Learned estimates of DFT results for possibly hypothetical materials

| Crystal | Symmetry | System | Functional | Result |
|---|---|---|---|---|
| BaCa₂Y₆Ga₂Pd₄ | Cmc2₁, no. 36 | - | ML-r2SCAN+rVV10 | lowest volume plasmon energy Ep 11 eV |
| NaNd6BTeO14 | P21/c | - | ML-r2SCAN | volume 14 A^3/atom |
| Cs₃RbTaCu₃S₁₄ | P2₁2₁2₁, no. 19 | - | ML-r2SCAN | binding energy of the electron polaron 61 meV |
| Ru₂TaMoS₆ | P1, no. 1 | - | ML-r2SCAN+rVV10 | highest magnetic moment on any atom 0.6 μB |
| C₁₆H₂₂La₂O₁₄P₄ | P-1, no. 2 | calculated at 300 K | ML-r2SCAN | lattice thermal conductivity κL 1.6 W/mK |
| Y₆Cu₂Ni₄P₉Pd₈Pt | P3m1, no. 156 | neutral vacancy on the Cu sublattice (VCu), in the copper-rich limit | ML-r2SCAN | change in total magnetic moment 0.0 μB |
| MnCoAl2O6 | Ibca | - | ML-r2SCAN+U | μ_0M_s 0.01 T |
| Sc₂YIrO₈ | Cmmm, no. 65 | calculated at 300 K | ML-r2SCAN | median mean free path of heat carriers 34 nm |